Surrogate-model predictions

## zinc blende Si₀.₅Ge₀.₅, Oᵢ–Cᵢ center, an ordered alloy
estimated HSE06 results
E_bind for (Cᵢ–Oᵢ)⁺¹ formed from Cᵢ⁺¹ + Oᵢ⁰ (energy released on pairing): 1.11 eV

## m-HfO₂, Fᵢ–Nb_Hf center
ML-predicted HSE06 results
E_bind for (Nb_Hf–Fᵢ)⁻¹ formed from Nb_Hf⁰ + Fᵢ⁻¹ (energy released on pairing): 0.14 eV

## tetragonal GeO₂, Se_O–Mg_Ge center
ML-predicted HSE06 results
E_bind for (Mg_Ge–Se_O)⁺⁵ formed from Mg_Ge⁺¹ + Se_O⁺⁴ (energy released on pairing): 4.31 eV

## GaP, vanadium in an interstitial position paired with a Cu atom occupying a Ga lattice site
estimated HSE06 results
E_bind for (Cu_Ga–vanadiumᵢ)⁻¹ formed from Cu_Ga⁻² + vanadiumᵢ⁺¹ (energy released on pairing): 1.29 eV

## cuprite (Cu₂O), Ti_Cu–Ca_Cu center
estimated HSE06 results
E_bind for (Ca_Cu–Ti_Cu)⁺² formed from Ca_Cu⁺¹ + Ti_Cu⁺¹ (energy released on pairing): -0.19 eV

## AlN, Beᵢ–V_N center
ML-HSE06 results
E_bind for (V_N–Beᵢ)⁺³ formed from V_N⁺¹ + Beᵢ⁺² (energy released on pairing): -0.55 eV

## ZnO, Nb_Zn–Ga_Zn center
surrogate HSE06 results
E_bind for (Ga_Zn–Nb_Zn)⁺² formed from Ga_Zn⁺¹ + Nb_Zn⁺¹ (energy released on pairing): -0.46 eV

## monoclinic ZrO2 (P21/c), Sc on Zr's site next to a vacancy of Zr
surrogate HSE06 results
E_bind for (Sc_Zr–V_Zr)⁻³ formed from Sc_Zr⁻¹ + V_Zr⁻² (energy released on pairing): -0.06 eV

## MgO, Cuᵢ–P_Mg center
surrogate HSE06 results
E_bind for (P_Mg–Cuᵢ)⁰ formed from P_Mg⁻¹ + Cuᵢ⁺¹ (energy released on pairing): 2.33 eV

## hexagonal BN, O_N–Ge_B center
ML-HSE06 results
E_bind for (Ge_B–O_N)⁺¹ formed from Ge_B⁰ + O_N⁺¹ (energy released on pairing): 0.96 eV

## zinc-blende GaAs (F-43m), Mg on Ga's site next to Na on Ga's site
ML-estimated HSE06 results
E_bind for (Mg_Ga–Na_Ga)⁰ formed from Mg_Ga⁻¹ + Na_Ga⁰ + h⁺ (energy released on pairing): 0.33 eV

## 2H-WSe2 (P63/mmc), As on W's site next to interstitial O
surrogate HSE06 results
E_bind for (As_W–Oᵢ)⁻¹ formed from As_W⁻¹ + Oᵢ⁰ (energy released on pairing): 0.21 eV

## rhombohedral LaAlO₃, Ca_La–Ag_Al center
surrogate HSE06 results
E_bind for (Ag_Al–Ca_La)⁰ formed from Ag_Al⁺¹ + Ca_La⁻¹ (energy released on pairing): 0.52 eV

## Ge, Te_Ge–Te_Ge center
ML-predicted HSE06 results
E_bind for neutral pair from neutral constituents (energy released on pairing): -0.13 eV

## GaSb, N_Sb–Br_Sb center
ML-estimated HSE06 results
E_bind for (Br_Sb–N_Sb)⁰ formed from Br_Sb⁰ + N_Sb⁰ (energy released on pairing): 0.35 eV

## GaN, Y_Ga–Li_Ga center
estimated HSE06 results
E_bind for (Li_Ga–Y_Ga)⁺¹ formed from Li_Ga⁺¹ + Y_Ga⁰ (energy released on pairing): 0.41 eV

## β-Si3N4 (P63/m), B on Si's site next to Ca on Si's site
surrogate HSE06 results
E_bind for Fermi energy at the valence band edge (energy released on pairing): 1.48 eV

## α-Al₂O₃, Si_Al–Re_Al center
ML-estimated HSE06 results
E_bind for (Re_Al–Si_Al)⁺² formed from Re_Al⁺¹ + Si_Al⁺¹ (energy released on pairing): -0.29 eV

## α-quartz SiO₂, Liᵢ–Al_Si center
surrogate HSE06 results
E_bind for (Al_Si–Liᵢ)⁻² formed from Al_Si⁻¹ + Liᵢ⁻¹ (energy released on pairing): -0.27 eV

## monoclinic ordered Hf₀.₅Zr₀.₅O₂ (Pc), Cu_Zr–Al_Zr center, an ordered alloy
surrogate HSE06 results
E_bind for Fermi energy at mid-gap (energy released on pairing): 0.19 eV

## bixbyite In₂O₃, Mn_In–Fe_In center
ML-HSE06 results
E_bind for (Fe_In–Mn_In)⁺² formed from Fe_In⁺¹ + Mn_In⁺¹ (energy released on pairing): 0.07 eV

## 4H-SiC (P6₃mc), S_C–I_Si center
surrogate HSE06 results
E_bind for (I_Si–S_C)⁺³ formed from I_Si⁺¹ + S_C⁺² (energy released on pairing): -0.54 eV

## zinc-blende InP (F-43m), Si on In's site next to interstitial Ni
ML-HSE06 results
E_bind for Fermi energy at the valence band edge (energy released on pairing): -0.53 eV

## Si, Kᵢ–In_Si center
ML-predicted HSE06 results
E_bind for (In_Si–Kᵢ)⁰ formed from In_Si⁻¹ + Kᵢ⁺¹ (energy released on pairing): 0.61 eV

## beta-Ga₂O₃ (C2/m), vanadium in an interstitial position paired with a P atom occupying an O lattice site
surrogate HSE06 results
E_bind for (P_O–vanadiumᵢ)⁺¹ formed from P_O⁻¹ + vanadiumᵢ⁺² (energy released on pairing): 1.22 eV

## zircon (ZrSiO₄), vanadium in an interstitial position paired with a P atom occupying a Zr lattice site
surrogate HSE06 results
E_bind for (P_Zr–vanadiumᵢ)⁻¹ formed from P_Zr⁻¹ + vanadiumᵢ⁰ (energy released on pairing): 3.22 eV

## tetragonal HfSiO₄ (I4₁/amd), P_Hf–La_Hf center
ML-estimated HSE06 results
E_bind for neutral pair from neutral constituents (energy released on pairing): 5.07 eV

## cubic Y2O3 (Ia-3), N on O's site next to Zn on Y's site
ML-HSE06 results
E_bind for (N_O–Zn_Y)⁺⁴ formed from N_O⁺⁴ + Zn_Y⁰ (energy released on pairing): 2.21 eV

## hexagonal La2O3 (P-3m1), interstitial Be next to interstitial K
ML-estimated HSE06 results
E_bind for neutral pair from neutral constituents (energy released on pairing): 0.22 eV

## α-CaF₂, N_F–C_Ca center
ML-estimated HSE06 results
E_bind for (C_Ca–N_F)⁺² formed from C_Ca⁺² + N_F⁰ (energy released on pairing): 2.51 eV

## 2H-MoS2 (P63/mmc), Ga on Mo's site next to interstitial Fe
ML-estimated HSE06 results
E_bind for (Ga_Mo–Feᵢ)⁰ formed from Ga_Mo⁻¹ + Feᵢ⁺¹ (energy released on pairing): 1.76 eV

## ZnTe, Mg_Zn–Ge_Zn center
surrogate HSE06 results
E_bind for (Ge_Zn–Mg_Zn)⁺² formed from Ge_Zn⁺² + Mg_Zn⁰ (energy released on pairing): 0.08 eV